# Surrogate-model predictions for real and hypothetical materials

## amorphous TaYO4 on Si
ML-r²SCAN with hybrid band edges results
remark: a learned potential made the glass; this method failed a lab check
electron barrier: 1.15 eV

## GaVO4 (I41/amd), Ga migration by the vacancy mechanism, charge: 3, path: the easiest
ML-HSE06 on a learned potential's paths results
migration barrier: 1.58 eV

## bilayer of LuSe3
ML-r²SCAN+rVV10 results
remark: this method failed a lab check
work of separation: 0.385 J/m²

## CuRuF5 (Imm2)
ML-r2SCAN meta-GGA results
shear modulus: 20.7 GPa

## ordered Ga0.5Al0.5Sb (P-4m2), Mg_Al
ML-HSE06 hybrid DFT results
remark: further charges may be stable
transition level above valence band (0/-1): 0.02 eV

## Sc2S3 (C2/m), F_S
ML-DD-RSH-CAM results
remark: further charges may be stable
transition level above valence band (+1/0): 2.24 eV

## YIr3Sn2 (P6mm)
ML-r2SCAN meta-GGA results
shear modulus: 81 GPa

## Ti5Ge3/O-terminated diamond (001) stack
ML-r2SCAN meta-GGA results
interface energy: -4.79 J/m²

## Rb2TlGa3F12 (Immm)
ML-HSE06 hybrid DFT results
estimated band gap: 6.42 eV

## ordered Ga0.25Al0.75N (Pm), O_N
an ML model of the study of a defect (r²SCAN, against HSE06's band edges) results
remark: further charges may be stable
defect's formation energy in mid-gap, under the growth that favours it: 0.53 eV

## amorphous Ta2O5 on GaN
ML-r²SCAN with hybrid band edges results
remark: a learned potential made the glass; this method failed a lab check
electron barrier: 1.26 eV

## AuCoIr2 (P4/mmm), (111) slab
ML-RPBE results
adsorption energy of Cl by RPBE: -0.54 eV